Task: estimate the ML model of a dielectric-dependent hybrid+SOC result for SrSn0.25Ti0.75O3/SrTi0.25Ge0.75O3 on Sr0.5Ca0.5Zr0.75Ti0.25O3(001) (remark: this method failed a lab check).
Answer: conduction band lineup (SrTi0.25Ge0.75O3 measured from SrSn0.25Ti0.75O3) 0.22 eV

Q: What does an ML model of a dielectric-dependent hybrid+SOC give for the PbTiO3–BaTiO3 heterointerface (substrate: NaNbO3(001)) (remark: this method failed a lab check)?
A: The valence band lineup (PbTiO3 measured from BaTiO3) is 0.95 eV.

Task: estimate the ML-r²SCAN result for Be4TeO3 (space group P21/m).
Answer: total (electronic + ionic) dielectric constant 8.6

Q: What does ML-r²SCAN+rVV10 give for a RbH(100)/PtCoO2(01-12) junction (remark: this method failed a lab check)?
A: The work of separation W_sep is 0.85 J m⁻².

Q: What does ML-r²SCAN give for CsMg4B3N6 (space group Immm)?
A: The shear modulus μ is 24.0 GPa.

Task: estimate the ML-r²SCAN result for tantalum containing dissolved magnesium at 550 kelvin.
Answer: free energy change per solute atom on segregation from the bulk to grain boundaries -0.64 eV

Q: What does ML-r²SCAN give for hexagonal CaSn(CO3)2 (space group #194)?
A: The isotropic average of the lattice thermal conductivity tensor at 300 K without isotopic disorder (phonon Boltzmann equation, r2SCAN meta-GGA) is 1.77 W m-1 K-1.

Q: What does ML-r²SCAN+rVV10 give for the (10-2) facet of triclinic potassium bismuth platinum selenide K6BiPtSe6 (space group #1)?
A: The surface energy γ is 0.31 J m⁻².